# Surrogate-model predictions for materials that may not exist

With ML-DFT-r2SCAN, we obtain for a neutral antimony-site vacancy (V_{Sb}) in PdSb [P6₃/mmc, hexagonal] (antimony-rich environment) a formation energy of 1.54 eV.

Calculations on a neutral praseodymium-site vacancy (V_{Pr}) in PrSi₂Rh [Cmc2₁, orthorhombic] (praseodymium-rich environment) with ML-DFT-r2SCAN yield a formation energy of 4.66 eV.

Calculations on a neutral copper-site vacancy (V_{Cu}) in Cu₃AsSe₄ [I-42m, tetragonal] (copper-rich environment) with ML-r²SCAN+rVV10 yield a formation energy of 0.40 eV.

With ML-r²SCAN+rVV10, we obtain for a neutral oxygen-site vacancy (V_{O}) in Ca₄O₃(OH)₂ [P-3m1, trigonal] (oxygen-rich environment) a formation energy of 4.38 eV.

Calculations on a neutral germanium-site vacancy (V_{Ge}) in ScGeTe₄ [Cmc2₁, orthorhombic] (germanium-rich environment) with ML-DFT-r2SCAN yield a formation energy of 1.15 eV.

Calculations on a neutral nitrogen-site vacancy (V_{N}) in NbUN₂ [R-3m, rhombohedral] (nitrogen-rich environment) with ML-DFT-r2SCAN yield a formation energy of 3.61 eV.

Calculations on a neutral Ca vacancy in Ca2ScRu2 [I4/mmm] (Ca-rich) with ML-DFT-r2SCAN yield a formation energy of 1.95 eV.

With ML-DFT-r2SCAN, we obtain for a neutral iron-site vacancy (V_{Fe}) in FeSi₂ [I4/mcm, tetragonal] (iron-rich environment) a formation energy of 2.40 eV.

Calculations on a neutral strontium-site vacancy (V_{Sr}) in BaSr₃Ti₄Te₁₂ [P4/mmm, tetragonal] (strontium-rich environment) with ML-DFT-r2SCAN yield a formation energy of 4.46 eV.

With ML-DFT-r2SCAN, we obtain for a neutral tantalum-site vacancy (V_{Ta}) in ZrTa₆ZnSi₂Mo₂ [P-3m1, trigonal] (tantalum-rich environment) a formation energy of 2.24 eV.

With ML-DFT-r2SCAN, we obtain for a neutral antimony-site vacancy (V_{Sb}) in WSb₂ [Pnnm, orthorhombic] (antimony-rich environment) a formation energy of 2.79 eV.

Calculations on a neutral platinum-site vacancy (V_{Pt}) in Ir₂Pt₁₃ [P-1, triclinic] (platinum-rich environment) with ML-DFT-r2SCAN yield a formation energy of 0.60 eV.

Calculations on a neutral Fe vacancy in Fe2InTlTe4 [I-4] (Fe-rich) with ML-r²SCAN+rVV10 yield a formation energy of 0.21 eV.

With ML-DFT-r2SCAN, we obtain for a neutral scandium-site vacancy (V_{Sc}) in Sc₆MoO₁₂ [R-3, rhombohedral] (scandium-rich environment) a formation energy of 12.89 eV.

Calculations on a neutral magnesium-site vacancy (V_{Mg}) in MgSiP₂ [Pna2₁, orthorhombic] (magnesium-rich environment) with ML-DFT-r2SCAN yield a formation energy of 4.49 eV.

Calculations on a neutral selenium-site vacancy (V_{Se}) in Lu₂GeSe [R-3m, rhombohedral] (selenium-rich environment) with ML-DFT-r2SCAN yield a formation energy of 5.05 eV.

Calculations on a neutral barium-site vacancy (V_{Ba}) in BaMn(SCN)₃ [P2₁/c, monoclinic] (barium-rich environment) with ML-DFT-r2SCAN yield a formation energy of 7.72 eV.

Calculations on a neutral oxygen-site vacancy (V_{O}) in CTiO₄ [I4₁/a, tetragonal] (oxygen-rich environment) with ML-DFT-r2SCAN yield a formation energy of 3.88 eV.

With ML-DFT-r2SCAN, we obtain for a neutral Cu vacancy in Cu2CdSTeSe3 [Cm] (Cu-rich) a formation energy of 0.35 eV.

With ML-DFT-r2SCAN, we obtain for a neutral lanthanum-site vacancy (V_{La}) in La₂SiO₅ [C2/c, monoclinic] (lanthanum-rich environment) a formation energy of 13.61 eV.

With ML-DFT-r2SCAN, we obtain for a neutral oxygen-site vacancy (V_{O}) in Bi₂Mo₃O₁₂ [Pbcn, orthorhombic] (oxygen-rich environment) a formation energy of 4.06 eV.

With ML-r²SCAN+rVV10, we obtain for a neutral cesium-site vacancy (V_{Cs}) in CsEuSiSe₄ [P2₁2₁2₁, orthorhombic] (cesium-rich environment) a formation energy of 4.17 eV.

Calculations on a neutral nitrogen-site vacancy (V_{N}) in Ge₃N₄ [Fd-3m, cubic] (nitrogen-rich environment) with ML-DFT-r2SCAN yield a formation energy of 3.00 eV.

With ML-DFT-r2SCAN, we obtain for a neutral silver-site vacancy (V_{Ag}) in Ag₂Cr₂O₇ [P-1, triclinic] (silver-rich environment) a formation energy of 1.59 eV.

With ML-r²SCAN+U, we obtain for a neutral radium-site vacancy (v_{Ra}) in RaV₂(P₂O₇)₂ [P-1, triclinic] (radium-rich environment) a formation energy of 7.94 eV.

Calculations on a neutral Mn vacancy in Mn12Co3Ni3Ir2 [Pmmm] (Mn-rich) with ML-DFT-r2SCAN yield a formation energy of 1.81 eV.

Calculations on a neutral Ca vacancy in CaAg2Pd3 [P6/mmm] (Ca-rich) with ML-DFT-PBEsol yield a formation energy of 4.12 eV.

With ML-r²SCAN+U, we obtain for a neutral Cr vacancy in Cr2SeO6 [P42/mnm] (Cr-rich) a formation energy of 9.25 eV.

Calculations on a neutral O vacancy in SI2O6 [C2/c] (O-rich) with ML-r²SCAN+rVV10 yield a formation energy of 1.37 eV.

With ML-DFT-r2SCAN, we obtain for a neutral oxygen-site vacancy (V_{O}) in Y₉HgTaWMo₄O₃₂ [P2, monoclinic] (oxygen-rich environment) a formation energy of 1.98 eV.

Calculations on a neutral Zn vacancy in SrZn2As2 [P-3m1] (Zn-rich) with ML-DFT-r2SCAN yield a formation energy of 1.48 eV.

Calculations on a neutral tellurium-site vacancy (V_{Te}) in Cu₂CdSnTe₂Se₂ [C2, monoclinic] (tellurium-rich environment) with ML-DFT-r2SCAN yield a formation energy of 1.57 eV.